Learned estimates of DFT results (not first-principles results):

Crystal, Symmetry, Method, Result
Na3PO4, I-42m, ML-r2SCAN meta-GGA, mean linear thermal expansion at 300 K 17.3 ppm/K
W₆PoSe₆S₅, "P31m, no. 157", ML-r2SCAN meta-GGA, mean linear thermal expansion at 300 K 7.9 ppm/K
SrSmGa3O7, Cmm2, "ML-r²SCAN, quasi-harmonic to first order", mean linear thermal expansion at 300 K by r2SCAN 7.8 10⁻⁶/K
Ni₄Ge₃Bi₂Te₈, "P-42m, no. 111", "ML-r²SCAN, quasi-harmonic to first order", mean linear thermal expansion at 300 K by r2SCAN 12.8 10⁻⁶/K
Ge₃HfO₈, "Immm, no. 71", "ML-r²SCAN, quasi-harmonic to first order", mean linear thermal expansion at 300 K by r2SCAN 5.3 10⁻⁶/K
Ti₂ScO₅, "Cc, no. 9", ML-r2SCAN meta-GGA, mean linear thermal expansion at 300 K 5.9 ppm/K
CdGeAs₂, "I-42d, no. 122", ML-r²SCAN+rVV10, mean linear thermal expansion at 300 K 6.0 ppm/K
Cr2P, Pnma, ML-r2SCAN meta-GGA, mean linear thermal expansion at 300 K 13.6 ppm/K
CaAl₂O₇B₂, "R-3c, no. 167", ML-r2SCAN meta-GGA, mean linear thermal expansion at 300 K 1.7 ppm/K
Y2ZnHgS6, P-1, "ML-r²SCAN+rVV10, quasi-harmonic to first order", mean linear thermal expansion at 300 K by r2SCAN 9.2 10⁻⁶/K
SnPtY₂, "P2₁/m, no. 11", "ML-r²SCAN, quasi-harmonic to first order", mean linear thermal expansion at 300 K by r2SCAN 10.5 10⁻⁶/K
Ga₂MgS₄, "I-4, no. 82", "ML-r²SCAN, quasi-harmonic to first order", mean linear thermal expansion at 300 K by r2SCAN 7.2 10⁻⁶/K
Mg₃Fe₄, "R-3m, no. 166", "ML-r²SCAN, quasi-harmonic to first order", mean linear thermal expansion at 300 K by r2SCAN 15.1 10⁻⁶/K
AlB₄O₆N, "F-43m, no. 216", ML-r2SCAN meta-GGA, mean linear thermal expansion at 300 K 3.0 ppm/K
SrSiGeC₃, "P-31m, no. 162", ML-r2SCAN meta-GGA, mean linear thermal expansion at 300 K 6.2 ppm/K
WCa₃O₆, "R-3, no. 148", "ML-r²SCAN, quasi-harmonic to first order", mean linear thermal expansion at 300 K by r2SCAN 8.0 10⁻⁶/K